Estimated by a model fitted to DFT

ML-predicted HSE06 run on WS2 (space group P63/mmc), 0 state of Sn atom at an interstitial site, bulk 2H finished: hopping barrier for long-range diffusion = 1.02 eV
surrogate HSE06 run on HfZrO4 (space group Pc), Ge_Zr substitutional defect as a nearest neighbour of Y on the Zr sublattice, an ordered alloy (remark: shallow levels aren't counted) finished: -1/-3 level, VBM-referenced = 4.36 eV
estimated HSE06 run on rutile SnO2 (space group P42/mnm), Hf on Sn's site next to Si on Sn's site finished: binding energy (Fermi level at mid-gap) = 0.16 eV
ML-HSE06 run on cubic AlAs, In_Al-Re_Al pair (remark: shallow levels aren't counted) finished: thermodynamic charge transition level (+1/0) from the valence band = 1.02 eV
ML-estimated HSE06 run on quartz-type GeO2, Li occupying one Ge site in the first coordination shell of substitutional Hf on the Ge site finished: binding energy of the complex formed via Hf_Ge(0) + Li_Ge(+1) → Hf_Ge–Li_Ge(+1) = 1.14 eV
ML-estimated HSE06 run on quartz (SiO2) (space group P3221), 1NN complex of substitutional S on the O site with Nb at a site normally held by Si finished: charge-neutral pair binding energy = 0.65 eV
ML-predicted HSE06 run on rhombohedral LaAlO3 (space group R-3c), Cd_La substitutional defect paired with an interstitial N atom at nearest-neighbour distance finished: pair binding energy (Cd_La(-1) + N_i(-1) → Cd_La–N_i(-2)) = 0.21 eV
ML-predicted r2SCAN run on fluorite-type CoSi2, He_int finished: diffusion barrier = 0.32 eV